These calculated values have been blurred a little, so none is exact

{"formula": "Cu2O", "case": "Ni interstitial in the +1 charge state, cuprite, unpaired electrons: 1", "xc": "approximate r2SCAN", "activation energy for migration (in all three dimensions) [eV]": 0.66}
{"formula": "zircon, ZrSiO4", "case": "Pt atom at an interstitial site in charge state 0", "xc": "approximate r2SCAN", "migration energy (along [0 0 1]) [eV]": 0.51}
{"formula": "Hf0.5Zr0.5O2 in hafnia's polar orthorhombic form, with Hf and Zr in alternate (001) planes", "case": "Y-on-Zr substitution immediately neighbouring W on the Hf sublattice", "xc": "approximate HSE06", "binding energy associated with W_Hf(-2) + Y_Zr(-1) → W_Hf–Y_Zr(-3) [eV]": -0.25}
{"formula": "β-Ga2O3", "sg": "C2/m", "case": "vacancy on the O sublattice adjacent to the O vacancy", "xc": "approximate HSE06", "pair binding energy for a Fermi level at the conduction band's bottom [eV]": 0.27}
{"formula": "sphalerite-type CdTe", "case": "Cd vacancy beside an As_Te substitution", "xc": "approximate HSE06", "remark": "As_Te–v_Cd(+3) can rearrange into a lower defect; As_Te–v_Cd can rearrange into a lower defect; the host may rearrange around As_Te(+1)", "binding energy (positive if they attract) (As_Te(+1) + v_Cd(0) + 2 h⁺ → As_Te–v_Cd(+3)) [eV]": 2.13}
{"formula": "tetragonal SrTiO3", "case": "extra H atom between lattice sites immediately neighbouring a single Ti vacancy", "xc": "approximate HSE06", "remark": "sensitive to the host's soft mode; the perfect host can distort, which the reference lacks; v_Ti can rearrange into a lower defect", "binding energy for v_Ti(-4) + H_i(+1) → v_Ti–H_i(-3) [eV]": 1.59}
{"formula": "hafnon, HfSiO4", "case": "Y in place of one Hf atom beside a F atom occupying an O site", "xc": "approximate HSE06", "binding energy (positive if they attract) (between neutral defects) [eV]": 6.69}
{"formula": "monoclinic ZrO2", "sg": "P21/c", "case": "single Sr atom replacing Zr as a nearest neighbour of Ca on the Zr sublattice", "xc": "approximate HSE06", "remark": "the host may rearrange around Ca_Zr–Sr_Zr(-2); the host may rearrange around Sr_Zr(0)", "reaction energy gain for Ca_Zr(-2) + Sr_Zr(0) → Ca_Zr–Sr_Zr(-2) [eV]": 0.82}